Surrogate-model predictions

the fcc Pd(111)/trigonal ZrTe₂(0001) interface was studied in ML-r2SCAN+rVV10, where its interface separation energy equals 1.37 J/m^2. the orthorhombic ZrSi(010)/tetragonal TiAl₃(112) interface was studied in ML-r2SCAN+rVV10, where its interface separation energy equals 3.23 J/m^2. Within ML-r2SCAN+rVV10, the trigonal SiTe₂(011̄1)/orthorhombic PtGe(011) interface is found to have an interface separation energy of 0.89 J/m^2. P63/mmc InSe(0001) on P-3m1 La2O3(01-11) was studied in ML-r2SCAN+rVV10, where its interface separation energy equals 0.38 J/m^2. the hcp Os(101̄0)/tetragonal NbAs(001) interface was studied in ML-r2SCAN+rVV10, where its interface separation energy equals 5.41 J/m^2. the orthorhombic HfSi(210)/tetragonal TaP(103) interface was studied in ML-r2SCAN+rVV10, where its interface separation energy equals 2.32 J/m^2. the hexagonal MnSb(101̄1)/trigonal Ni₂In₃(011̄1) interface was studied in ML-r2SCAN+rVV10, where its interface separation energy equals 1.83 J/m^2. Within ML-r2SCAN+rVV10, the tetragonal ZrS(001)/cubic ThN(100) interface is found to have an interface separation energy of 1.72 J/m^2. P4/nmm LaCuOS(001) on Pnnm In4Se3(100) was studied in ML-r2SCAN+rVV10, where its interface separation energy equals 1.15 J/m^2. Within ML-r2SCAN+rVV10, the B2 ErMg(111)/CsCl-type NdZn(111) interface is found to have an interface separation energy of 2.7 J/m^2. Within ML-r2SCAN+rVV10, the tetragonal CaHCl(001)/pyrochlore Ca₂Ta₂O₇(100) interface is found to have an interface separation energy of 0.47 J/m^2. Within ML-r2SCAN+rVV10, Pnma IrSi(010) on P6/mmm ZrB2(10-11) is found to have an interface separation energy of 3.5 J/m^2. the fluorite-type NiSi₂(110)/zircon-type HfSiO₄(101) interface was studied in ML-r2SCAN+rVV10 (remark: this method failed a lab check: work of separation), where its interface separation energy equals 0.86 J/m^2. Within ML-r2SCAN+rVV10, Im-3m Fe(111) on Fd-3m HfMo2(111) is found to have an interface separation energy of 4.53 J/m^2. Within ML-r2SCAN+rVV10, the hexagonal NbSe₂(0001)/trigonal Ge₂Sb₂Te₅(0001) interface (remark: this method failed a lab check: work of separation) is found to have an interface separation energy of 0.33 J/m^2. Within ML-r2SCAN+rVV10, the rock-salt ThP(100)/L12 CuAu₃(110) interface is found to have an interface separation energy of 2.06 J/m^2. the tetragonal W₂B(001)/chalcopyrite CaGeN₂(001) interface was studied in ML-r2SCAN+rVV10 (remark: this method failed a lab check: work of separation), where its interface separation energy equals 3.95 J/m^2. Within ML-r2SCAN+rVV10, the monoclinic ZrTe₃(101̄)/tetragonal ZnSnP₂(110) interface (remark: this method failed a lab check: work of separation) is found to have an interface separation energy of 0.72 J/m^2. the cubic NaBr(100)/wurtzite-stannite Cu₂MgSiSe₄(010) interface was studied in ML-r2SCAN+rVV10, where its interface separation energy equals 0.24 J/m^2. R-3m Bi(0001) on P-3m1 Ho2O2Se(0001) was studied in ML-r2SCAN+rVV10 (remark: this method failed a lab check: work of separation), where its interface separation energy equals 0.33 J/m^2. P21212 Pd7Se4(100) on Pm-3m CoAl(100) was studied in ML-r2SCAN+rVV10, where its interface separation energy equals 3.63 J/m^2. Within ML-r2SCAN+rVV10, the post-perovskite CaPtO₃(010)/tetragonal SnO₂(100) interface is found to have an interface separation energy of 1.6 J/m^2. Within ML-r2SCAN+rVV10, the Pb(111)/Ta₂C(0001) (anti-CdI2 structure) interface (remark: this method has passed no lab check, and failed one on pairs that react) is found to have a work of interfacial separation per unit area of 2.69 J/m^2. the hexagonal YB₂(112̄0)/hexagonal Re(0001) interface was studied in ML-r2SCAN+rVV10, where its interface separation energy equals 3.68 J/m^2. the cubic HoTl(100)/cubic MgAg(100) interface was studied in ML-r2SCAN+rVV10, where its interface separation energy equals 2.24 J/m^2. the NiAs-type RhTe(101̄1)/cubic ScSe(100) interface was studied in ML-r2SCAN+rVV10, where its interface separation energy equals 1.83 J/m^2. Fd-3m LaPt2(111) on Pm-3m RuAl(111) was studied in ML-r2SCAN+rVV10, where its interface separation energy equals 3.79 J/m^2. the Bi(0001)/VSi₂(0001) (C40 structure) interface was studied in ML-r2SCAN+rVV10 (remark: this method has passed no lab check, and failed one on pairs that react), where its work of interfacial separation per unit area equals 0.99 J/m^2. Within ML-r2SCAN+rVV10, the C40 TaGe₂(101̄0)/hexagonal YCu₅(101̄0) interface is found to have an interface separation energy of 2.98 J/m^2. Within ML-r2SCAN+rVV10, the rutile RuO₂(100)/monoclinic PbTi₃O₇(100) interface (remark: this method failed a lab check: work of separation) is found to have an interface separation energy of 0.51 J/m^2. Within ML-r2SCAN+rVV10, the TaN(101̄1) (P6̄m2)/tetragonal Fe₂B(101) interface is found to have an interface separation energy of 4.09 J/m^2. Within ML-r2SCAN+rVV10, the hexagonal Mo₂GaC(101̄0)/orthorhombic AuSn₄(001) interface is found to have an interface separation energy of 1.44 J/m^2.